Values estimated by a neural network for real and hypothetical materials.

When a lanthanum bismuthide (100) contact to cubic carbon (100) is calculated with ML-r²SCAN+rVV10 with HSE06 band edges (remark: this method failed a lab check), the n-type Schottky barrier height is 4.22 eV.
We ran ML-r²SCAN+rVV10 with HSE06 band edges on an YPd3 (110) contact to calcium chromate (101) (remark: this method failed a lab check) and found that its n-type Schottky barrier height is 0.18 eV.
We ran ML-r²SCAN+rVV10 with HSE06 band edges on a scandium dodecaboride (110) contact to Bi2GeO5 (100) (remark: this method failed a lab check) and found that its n-type Schottky barrier height is 0.83 eV.
We ran ML-r²SCAN+rVV10 with HSE06 band edges on a zirconium monosilicide (001) contact to yttrium orthoaluminate (100) (remark: this method failed a lab check) and found that its n-type Schottky barrier height is 2.71 eV.